Neither calculated nor measured, every value below is a machine-learned model's estimate of what the named method would find. Some random noise has been added.

ML-r2SCAN+rVV10 puts the relaxed work of adhesion for a layer of Ir(001) on a substrate of rock salt-type TiN(001) with 5.0 atoms of Ti per square nanometre sandwiched between them (remark: this method has passed no lab check, and failed one on pairs that react) at 3.1 J/m2.
For Si3N4(10-10) (β-silicon nitride structure) coated with Ru(0001), with Mg at an areal density of 4.5 nm^-2 at the boundary (remark: this method failed its lab check), the interfacial work of separation expected from ML-r2SCAN+rVV10 is 3.4 J/m2.
Turning to an interface holding a sheet density of 1.0e15 H atoms per cm² between Bi(0001) and CoSi2(110) (fluorite structure) (remark: not checked against measurements), the ML-r2SCAN work of separation after relaxation amounts to 0.10 J/m2.
With the ML-r2SCAN functional, the work of separation for the Pt(111)/fluorite-type SrF2(110) junction incorporating O at a dose of 1.3e15 cm^-2 (remark: not checked against measurements) works out to 0.6 J/m².
Note on Pd(111) on ZnO(10-10) (wurtzite structure) with Mn at a dose of 1.4e15 cm^-2 where the two meet (remark: not checked against measurements): relaxed work of separation (impurity left on the energetically preferred surface) with ML-r2SCAN is 2.5 J/m2.
Here the relaxed work of separation for the In(101)/Mo-ended Mo2B(001) (CuAl2 structure) stack with 4.9 Cl atoms per square nanometre between the layers (remark: this method has passed no lab check, and failed one on pairs that react) is given by ML-r2SCAN+rVV10 as 1.1 J/m².
Evaluating the relaxed separation work (lower of the values for leaving the impurity on the film or on the substrate) for NiAl(110) bonded to LiAlO2(100) (γ-LiAlO2 structure) with 2.3 Cl atoms per square nanometre in between (remark: not checked against measurements) with ML-r2SCAN gives about 0.05 J/m2.
The ML-r2SCAN+rVV10 data give the work of separation (relaxed separated slabs minus the joined interface, per unit area, with the impurity on its preferred side) for the Au(001)-on-IrSi(011) (MnP structure) interface carrying 8.5 atoms of F per square nanometre (remark: this method has passed no lab check, and failed one on pairs that react) as 0.3 J/m2.
ML-r2SCAN+rVV10 | the Sn(100)/anti-anatase-type Mo2N(101) interface with H impurities at 1.2e15 cm⁻² (remark: this method has passed no lab check, and failed one on pairs that react) | relaxed separation work (lower of the values for leaving the impurity on the film or on the substrate) | 0.84 J/m2
Property: relaxed film-substrate work of separation; system: Sn(100) deposited over 9.9e14 atoms/cm² of H on β-YF3-type YF3(010) (remark: this method failed a lab check: a work of adhesion's change between two substrates); ML-r2SCAN+rVV10 value: about 0.24 J/m².
